Machine-learning estimates, not calculations

- ferroelectric orthorhombic HfO2, nearest-neighbor pair of a Na interstitial and the O vacancy: estimated HSE06 (remark: shallow levels aren't counted) (+3/+1) level measured from the valence band maximum 3.5 eV
- diamond, extra, interstitial Cu atom beside a P_C substitution: estimated HSE06 (remark: shallow levels aren't counted) location of ε(+1/0) above the valence band edge 2.77 eV
- zinc-blende SiGe (F-43m), Pt on Si's site next to Sc on Si's site, an ordered alloy: estimated HSE06 (remark: shallow levels aren't counted) position of the +1/0 level above the VBM 0.18 eV
- monoclinic ZrO2, nearest-neighbor pair of selenium replacing an oxygen atom and fluorine at an oxygen site: estimated HSE06 (remark: shallow levels aren't counted) thermodynamic charge transition level (+1/0) from the valence band 4.95 eV
- β-Ga2O3, extra Li atom between lattice sites next to an interstitial H atom: ML-HSE06 (remark: shallow levels aren't counted) (+2/0) level measured from the valence band maximum 4.06 eV
- rutile GeO2 (P42/mnm), 1NN complex of substitutional Mg on the Ge site with Si at a site normally held by Ge: ML-HSE06 (remark: shallow levels aren't counted) energy of the 0/-1 transition above the valence band top 0.91 eV
- 2H-WSe2 (P63/mmc), Cd_W-Ta_W pair: ML-predicted HSE06 (remark: shallow levels aren't counted) transition level above valence band (-2/-3) 1.26 eV
- 4H-SiC (P63mc), 1NN complex of a single C interstitial with a single Te atom replacing Si: surrogate HSE06 (remark: shallow levels aren't counted) ε(+3/+2) above the valence band maximum 0.28 eV
- germanium, C atom occupying a Ge site next to Mo at a Ge site: estimated HSE06 (remark: shallow levels aren't counted) +1/0 level, VBM-referenced 0.23 eV
- rutile TiO2, Sn-on-Ti substitution directly beside the Br_O substitutional defect: surrogate HSE06 (remark: shallow levels aren't counted) ε(+3/+1) referenced to the valence band edge 0.41 eV
- zinc-blende InP, W substituting for In with S at a site normally held by P as its nearest neighbour: ML-HSE06 (remark: shallow levels aren't counted) transition level above valence band (+2/+1) 0.88 eV
- Si-I, P substituting for Si next to one Si atom in an interstitial position: ML-HSE06 (remark: shallow levels aren't counted) E(0/-1) − E_VBM 0.83 eV
- zinc-blende ZnSe, W substituting for Zn and I occupying one Se site on neighbouring sites: estimated HSE06 (remark: shallow levels aren't counted) transition level for +1/0 relative to the VBM 1.86 eV
- bixbyite In2O3, Ga_In-Cu_i complex: ML-HSE06 (remark: shallow levels aren't counted) +2/+1 charge-state transition energy above the VBM 1.56 eV
- wurtzite AlN (P63mc), As on the N sublattice adjacent to Mg substituting for Al: ML-HSE06 (remark: shallow levels aren't counted) +3/+2 ionization level above the VBM 0.66 eV
- HfZrO4 (Pc), complex of Ag on the Hf sublattice and substitutional Ta on the Hf site at nearest-neighbour separation, an ordered alloy: ML-predicted HSE06 (remark: shallow levels aren't counted) +2/+1 thermodynamic level (from VBM) 0.4 eV
- β-Si3N4, C on N's site next to Sn on Si's site: ML-predicted HSE06 (remark: shallow levels aren't counted) +1/0 level, VBM-referenced 1.29 eV
- molybdenite (MoS2) (P63/mmc), 1NN complex of one Ni atom in place of a host Mo atom with substitutional K on the Mo site: ML-predicted HSE06 (remark: shallow levels aren't counted) transition level above valence band (-1/-2) 0.76 eV
- alpha-Al2O3, As on O's site next to Hf on Al's site: ML-predicted HSE06 (remark: shallow levels aren't counted) transition level above valence band (+1/0) 2.99 eV
- cubic BAs, Ta replacing a B atom beside Ca replacing a B atom: ML-HSE06 (remark: shallow levels aren't counted) location of ε(+1/0) above the valence band edge 1.09 eV
- CaF2 (Fm-3m), I_F-Na_i complex: ML-HSE06 (remark: shallow levels aren't counted) +4/+3 level, VBM-referenced 0.46 eV
- wurtzite GaN, complex of interstitial vanadium and interstitial Li: estimated HSE06 (remark: shallow levels aren't counted) (+1/+2) thermodynamic transition level above the valence band edge 2.41 eV
- hexagonal La2O3 (P-3m1), Y substituting for La beside K on the La site: ML-predicted HSE06 (remark: shallow levels aren't counted) transition level above valence band (0/-2) 1.2 eV
- bulk 2H-WS2, Ag in place of one W atom paired with Cu at a W site: ML-predicted HSE06 (remark: shallow levels aren't counted) -1/-2 ionization level above the VBM 0.76 eV